Within ML-r2SCAN, Rb2TeF6 [I4/m] is found to have a mean lattice thermal conductivity with one isotope of each element at 300 K by the Boltzmann equation in r2SCAN of 0.7 W/(m K).

ZnMg₂HgSb₄ [I2₁2₁2₁] was studied in ML-r2SCAN, where its mean lattice thermal conductivity with one isotope of each element at 300 K by the Boltzmann equation in r2SCAN equals 1.5 W/(m K).

HgCa₂Se₃ [Cc] (temp. 300 K) was studied in ML-r²SCAN+rVV10, where its isotopically pure lattice thermal conductivity equals 0.6 W/(m K).

Li3AgPb2O4 [P-6] (at 300 K) was studied in ML-r2SCAN, where its isotopically pure lattice thermal conductivity equals 2.0 W/(m K).

Within ML-r2SCAN, GaY₄SbS₉ [F4̄3m] is found to have a mean lattice thermal conductivity with one isotope of each element at 300 K by the Boltzmann equation in r2SCAN of 1.6 W/(m K).

Zn₄NaCs₂SiAs₅ [C222] was studied in ML-r2SCAN, where its mean lattice thermal conductivity with one isotope of each element at 300 K by the Boltzmann equation in r2SCAN equals 1.2 W/(m K).

Within ML-r²SCAN+rVV10, SrAgBiS3 [P21/m] is found to have a mean lattice thermal conductivity with one isotope of each element at 300 K by the Boltzmann equation in r2SCAN of 1.1 W/(m K).

Within ML-r2SCAN, K2LiVO4 [P212121] (at 300 K) is found to have an isotopically pure lattice thermal conductivity of 0.8 W/(m K).

Within ML-r2SCAN, MnNa₂GeTe₄ [Pc] (temperature: 300) is found to have a mean lattice thermal conductivity with one isotope of each element at 300 K by the Boltzmann equation in r2SCAN of 0.6 W/(m K).

Ag₂AlYK₄Sb₄ [Ibam] was studied in ML-r2SCAN, where its mean lattice thermal conductivity with one isotope of each element at 300 K by the Boltzmann equation in r2SCAN equals 0.7 W/(m K).

SnMgFe₂Se₄ [I4̄2m] (temp. 300 K) was studied in ML-r2SCAN, where its isotopically pure lattice thermal conductivity equals 2.9 W/(m K).

Within ML-r2SCAN, LuAlSe3 [Pnma] (temperature: 300) is found to have a mean lattice thermal conductivity with one isotope of each element at 300 K by the Boltzmann equation in r2SCAN of 1.8 W/(m K).

Within ML-r²SCAN+rVV10, Y3AsSe6 [Cmc21] (at 300 K) is found to have an isotopically pure lattice thermal conductivity of 1.1 W/(m K).

Within ML-r2SCAN, Mg₃SeS₂ [Cc] is found to have a mean lattice thermal conductivity with one isotope of each element at 300 K by the Boltzmann equation in r2SCAN of 14 W/(m K).

Th2Pa2O9 [P-3m1] (temperature: 300) was studied in ML-r2SCAN, where its mean lattice thermal conductivity with one isotope of each element at 300 K by the Boltzmann equation in r2SCAN equals 6 W/(m K).

Within ML-r²SCAN+rVV10, Ag8GeTe6 [P1] is found to have a mean lattice thermal conductivity with one isotope of each element at 300 K by the Boltzmann equation in r2SCAN of 0.26 W/(m K).

Cd₃BaSe₄ [P4̄m2] (temperature: 300) was studied in ML-r²SCAN+rVV10, where its mean lattice thermal conductivity with one isotope of each element at 300 K by the Boltzmann equation in r2SCAN equals 1.2 W/(m K).

AlRhCu₂Se₂S₂ [P1] was studied in ML-r²SCAN+rVV10, where its mean lattice thermal conductivity with one isotope of each element at 300 K by the Boltzmann equation in r2SCAN equals 6 W/(m K).

Within ML-r²SCAN+rVV10, Cs2Sr3UPb8Se14 [Imm2] (at 300 K) is found to have an isotopically pure lattice thermal conductivity of 0.7 W/(m K).

AlSiS3 [P-31m] (at 300 K) was studied in ML-r²SCAN+rVV10, where its isotopically pure lattice thermal conductivity equals 13 W/(m K).

Within ML-r²SCAN+rVV10, BaP6N12H4 [Fmm2] (temperature: 300) is found to have a mean lattice thermal conductivity with one isotope of each element at 300 K by the Boltzmann equation in r2SCAN of 9 W/(m K).

Within ML-r2SCAN, BeMg₂As₂ [Cmc2₁] (temp. 300 K) is found to have an isotopically pure lattice thermal conductivity of 3 W/(m K).

Within ML-r2SCAN, cadmium germanium diphosphide [I4̄2d] is found to have a mean lattice thermal conductivity with one isotope of each element at 300 K by the Boltzmann equation in r2SCAN of 15 W/(m K).

Within ML-r2SCAN, Al₁₁AgO₁₇ [Ama2] is found to have a mean lattice thermal conductivity with one isotope of each element at 300 K by the Boltzmann equation in r2SCAN of 4 W/(m K).

Sr9P11N [Cm] (at 300 K) was studied in ML-r²SCAN+rVV10, where its isotopically pure lattice thermal conductivity equals 1.9 W/(m K).

Within ML-r²SCAN+rVV10, Ba3Ca3Sb4 [P4/nmm] (at 300 K) is found to have an isotopically pure lattice thermal conductivity of 1.3 W/(m K).

Within ML-r2SCAN, Ba4P2O [Cmce] (at 300 K) is found to have an isotopically pure lattice thermal conductivity of 0.9 W/(m K).

Within ML-r2SCAN, Sc₄La₃AcS₁₂ [Cmcm] (temp. 300 K) is found to have an isotopically pure lattice thermal conductivity of 1.9 W/(m K).

Within ML-r2SCAN, Sr2OS [Pmmn] is found to have a mean lattice thermal conductivity with one isotope of each element at 300 K by the Boltzmann equation in r2SCAN of 5 W/(m K).

Within ML-r2SCAN, Ta₃Ti₅Ra₃AgO₂₁ [Cmc2₁] is found to have a mean lattice thermal conductivity with one isotope of each element at 300 K by the Boltzmann equation in r2SCAN of 1.6 W/(m K).

Within ML-r2SCAN, lithium metatitanate [C2/c] is found to have a mean lattice thermal conductivity with one isotope of each element at 300 K by the Boltzmann equation in r2SCAN of 4 W/(m K).

ScAsO₃ [R3m] (temperature: 300) was studied in ML-r2SCAN, where its mean lattice thermal conductivity with one isotope of each element at 300 K by the Boltzmann equation in r2SCAN equals 13 W/(m K).